Compound; Space group; Case; Theory; Remark; Result
monoclinic Na2UB2O7; #15; Li_{i} center; ML-r2SCAN with HSE06 band edges; further charges may be stable; (+1/0) donor level above the valence band 3.03 eV
monoclinic Sr3In2TiSi3O13H2; #9; -; ML-HSE06; -; estimated Eg 4.67 eV
tetragonal cesium metatantalate; #99; -; ML-r2SCAN; -; static εr 19.9
Mn2SnGeO8; Pccm; -; ML-r2SCAN+U; -; bulk modulus B0 234 GPa
Mn; P4132; dilute W solute; ML-r2SCAN; -; enthalpy of solution from the pure element 0.62 eV
monoclinic Na2Ba3F8; #12; -; ML-r2SCAN; -; effective mass (holes) 8.9 m_e
monoclinic potassium dihydrogen orthovanadate; #4; -; ML-r2SCAN; -; modulus of elasticity in shear 11.5 GPa
rhombohedral ZnSnF6(01-12)/Mg2SiO4(010) (Pbam) interface; -; -; ML-r2SCAN+rVV10; this method failed a lab check; work of separation W_sep 1.40 J m⁻²
monoclinic Ba3Mg2Si2N6; #15; V_{N} center; ML-r2SCAN with HSE06 band edges; further charges may be stable; (+1/0) donor level above the valence band 2.67 eV
NaLuSi6Ag2B2; R3m; (0001) surface; ML-r2SCAN; -; r²SCAN adsorption energy of H 0.07 eV
a-Ta-Al-Na-O (cation ratio Ta:Al:Na = 59:28:13); -; -; ML-r2SCAN+rVV10; a learned potential made the glass; volumetric mass density 6.25 g/cm³
interface of In0.5625Ga0.4375As0.0625P0.9375 with AlAs0.9375Sb0.0625 on InP(001); -; -; ML-HSE06 + spin-orbit coupling; this method failed a lab check; conduction band offset of AlAs0.9375Sb0.0625 with respect to In0.5625Ga0.4375As0.0625P0.9375 0.21 eV
SrCu4Al8; P63/mmc; Al and Cu on each other's sites, charge: 0; ML-r2SCAN; -; formation energy of a pair of neighbouring anti-site defects 0.62 eV
(Be,Ti)Ox-inserted amorphous SiO2/HfO2 (inserted cations: 75% Be, 25% Ti); -; -; ML-r2SCAN; "a learned potential made the glass; this method failed a lab check; the HfO2 is largely crystalline"; shift in threshold voltage 0.117 V
triclinic La3YGa4O12; #2; -; ML-r2SCAN+U; -; modulus of elasticity in shear 84 GPa
orthorhombic Ba2Sc2Se5; #63; -; ML-DD-RSH-CAM with spin-orbit coupling; -; estimated Eg 1.99 eV